Machine-learning estimates, not calculations

diamond cubic Si in Fd-3m, complex of Mg occupying one Si site and the Fe interstitial at nearest-neighbour separation
functional: ML-predicted HSE06
energy gain upon Mg_Si(-1) + Fe_i(+1) → Mg_Si–Fe_i(0): 1.42 eV

bulk 2H-WS2, complex of Ga substituting for W and substitutional Mg on the W sublattice
functional: estimated HSE06
binding energy for Ga_W(-1) + Mg_W(-2) → Ga_W–Mg_W(-3): -0.3 eV

wurtzite AlN, Be_Al-Na_i complex
functional: ML-estimated HSE06
neutral binding energy: 5.7 eV

molybdenite (MoS2) in P63/mmc, nearest-neighbor pair of a Li interstitial and a Re atom occupying a Mo site
functional: surrogate HSE06
charge-neutral pair binding energy: -0.05 eV

HfZrO4 in Pc, Re on Hf's site next to interstitial Zr, an ordered alloy
functional: estimated HSE06
remark: shallow levels aren't counted
transition level above valence band (+2/+1): 3.88 eV

hexagonal GaN, hafnium replacing a gallium atom next to a Be_i interstitial
functional: ML-HSE06
binding energy (positive if they attract) (Hf_Ga(+1) + Be_i(+2) → Hf_Ga–Be_i(+3)): -0.89 eV

4H-SiC, interstitial Cu paired with the Li interstitial at nearest-neighbour distance
functional: ML-estimated HSE06
binding energy (positive if they attract) (Cu_i(-1) + Li_i(+1) → Cu_i–Li_i(0)): 1.29 eV

zinc-blende GaAs, complex of Li on the Ga sublattice and the Al_Ga substitutional defect at nearest-neighbour separation
functional: ML-predicted HSE06
remark: shallow levels aren't counted
transition level below conduction band (-1/-2): 1.03 eV

HfO2, diffusing Ti interstitials in the 0 charge state, polar orthorhombic
functional: ML-r2SCAN
migration enthalpy: 2.01 eV

GaP in F-43m, vacancy-mediated F diffusion, zinc-blende, on P's site, paired with a vacancy of P, charge +3
functional: estimated r2SCAN
energy barrier for diffusion (excluding formation): 2.44 eV

bixbyite In2O3 in Ia-3, Se_O-Zr_In complex
functional: ML-predicted HSE06
binding energy of the complex formed via Se_O(+4) + Zr_In(+1) → Se_O–Zr_In(+5): -1.28 eV

ZnS in F-43m, rhenium migration by the interstitial mechanism, zinc-blende, charge 0
functional: ML-r2SCAN
migration barrier: 1.05 eV

m-ZrO2, complex of a vacant O site and C occupying one Zr site at nearest-neighbour separation
functional: estimated HSE06
remark: shallow levels aren't counted
transition level above valence band (0/-1): 4.15 eV

diamond-cubic Ge in Fd-3m, vanadium (V, which isn't a vacancy) on Ge's site next to interstitial Cr
functional: surrogate HSE06
E_bind (isolated defects minus complex) for n-type limit, EF = Ec: 1.02 eV

rhombohedral LaAlO3, Sr on La's site next to interstitial Li
functional: estimated HSE06
association energy for Sr_La(-1) + Li_i(+1) → Sr_La–Li_i(0): 0.22 eV

CuAu-I ordered InGaAs2 in P-4m2, Li-on-In substitution immediately neighbouring Ge at a site normally held by Ga, an ordered alloy
functional: ML-predicted HSE06
binding energy (positive if they attract) (Ge_Ga(+1) + Li_In(-2) → Ge_Ga–Li_In(-1)): 0.55 eV

wurtzite ZnO, complex of phosphorus replacing a zinc atom and zinc in place of one oxygen atom
functional: estimated HSE06
remark: shallow levels aren't counted
ε(+6/+5) above the valence band maximum: 0.18 eV

beta-Ga2O3 in C2/m, nearest-neighbor pair of Y in place of one Ga atom and substitutional Sb on the Ga sublattice
functional: surrogate HSE06
binding energy (positive if they attract) (Sb_Ga(0) + Y_Ga(0) → Sb_Ga–Y_Ga(0)): 0.1 eV

zircon, ZrSiO4, complex of arsenic substituting for oxygen and a chromium interstitial
functional: ML-HSE06
remark: shallow levels aren't counted
+4/+3 thermodynamic level (from VBM): 1.2 eV

hafnon, HfSiO4, vacancy of Hf next to a vacancy of Hf
functional: surrogate HSE06
neutral complex dissociation energy: 1.8 eV

2H-WSe2, first-neighbour pair formed by Ti on the W sublattice and substitutional P on the Se site
functional: estimated HSE06
remark: shallow levels aren't counted
-2/-3 level, VBM-referenced: 1.33 eV

TiO2 in P42/mnm, vacancy-mediated Zn diffusion, rutile, on Ti's site, paired with a vacancy of Ti, charge -6
functional: estimated r2SCAN
migration barrier: 1.58 eV

diamond (C), Be replacing a C atom next to a Be atom occupying a C site
functional: ML-predicted HSE06
remark: shallow levels aren't counted
location of ε(0/-1) above the valence band edge: 1.9 eV

alpha-quartz GeO2 in P3121, nearest-neighbour pair of the Y_Ge substitutional defect and Te substituting for O
functional: ML-predicted HSE06
binding energy for Te_O(+2) + Y_Ge(0) → Te_O–Y_Ge(+2): 3.23 eV